Values estimated by a neural network for materials that may not exist (not first-principles results)

With ML-r2SCAN, we obtain for Dy₆Te₃S₂O₄ [P1] (temperature: 300) a r2SCAN-BTE orientationally averaged lattice thermal conductivity at 300 K in the isotopically pure limit of 2.7 W/(m K).
With ML-r2SCAN with HSE06's shift, we obtain for Ta₀.₇₁Si₀.₂₉O₂.₃₅₅ glass (remark: a learned potential made the glass; this method failed a lab check) a predicted optical band gap Eg from the Tauc plot of 4.9 eV.
Calculations on RbBeFe₂Cl₈ [C2/m] with ML-HSE06 yield a predicted band gap of 0.1 eV.
With ML-r2SCAN, we obtain for Rb₃Cd₂Cl₂F₅ [I4/mmm] a me* of 0.5 mₑ.
Calculations on Ag with Li in solid solution (900 K) with ML-r2SCAN yield a free energy of solute segregation to grain boundaries of -0.1 eV.
Calculations on Pd(001) on BeAl2O4(100) (olivine structure) with ML-r2SCAN+rVV10 (remark: this method failed a lab check) yield a reversible work per unit area to separate the interface into two free surfaces of 1.8 J/m^2.
Calculations on the Ir₃Ti/a-SiO₂ interface with ML-r2SCAN (remark: a learned potential made the glass; this method failed a lab check) yield an effective work function (EWF) of 4.5 eV.
Calculations on YCaLaBOxNy glass (Y:Ca:La:B = 41:30:17:12, O:N = 72:28) with ML-r2SCAN+rVV10 (remark: a learned potential made the glass) yield an E of 79 GPa.
Calculations on a neutral O monovacancy (VO) in Li₃Zr₁₂O₈N₈ [R3̄m] (O-rich conditions) with ML-r2SCAN yield a formation enthalpy of 5.8 eV.
With ML-r2SCAN, we obtain for amorphous Ga91Zr9 oxide (remark: a learned potential made the glass) a static dielectric constant ε0 of 12.
Calculations on Ag₄Mg₃ [I4/mmm] with ML-r2SCAN yield an unscreened plasma frequency of 7.9 eV.
Calculations on the (101) surface of Co6GeB2 [Immm] with ML-RPBE yield a nitrogen adsorption energy calculated with the RPBE functional of -0.4 eV.